Estimates from a network trained on simulations for possibly hypothetical materials.

a-ZrO$_{2}$–RhSb interface, with 4.5 interfacial O atoms per nm² | ML-r2SCAN (remark: a learned potential made the glass) | ideal work of separation with unrelaxed surfaces 2.15 J m-2
CaMg(PO4)F (C2/c), Al on Mg's site | ML-HSE06 (remark: further charges may be stable) | (+/0) defect level above the top of the valence band 6.90 eV
(010)-oriented SrHfS$_{3}$ surface (Pnma, no. 62), from the bulk band edges | ML-HSE06 | valence band maximum below the vacuum level 5.85 eV
Cs8RbAuO (Cmcm), (111) surface | ML-r2SCAN | surface energy γ 0.06 J m-2